Machine-learning estimates, not calculations

formula  functional  remark  W$_{sep}$ [J/m2]
P6$_{3}$/mmc Re(0001) on top of R$\bar{3}$c Ti$_{2}$O$_{3}$(0001)  ML-estimated r²SCAN+rVV10  -  2.39
C2/m NbSb$_{2}$(20$\bar{1}$) on top of Fm$\bar{3}$m Rb$_{2}$SnCl$_{6}$(100)  ML-estimated r²SCAN+rVV10  this method failed a lab check: work of separation  0.22
Fm-3m Co2MnGa(110) on Pnma TiB(101)  ML-estimated r²SCAN+rVV10  -  4.28
Cc Cu$_{2}$SiS$_{3}$(010) on top of Pnma ScAlO$_{3}$(100)  ML-estimated r²SCAN+rVV10  -  1.53